compound  symmetry  method  result
KAg5Te2S  P42/mnm, #136  ML-r²SCAN+rVV10  shear elastic modulus 12.9 GPa
Ti5Ga2B8  Immm, #71  ML-r²SCAN  estimated band gap Eg 0.00 eV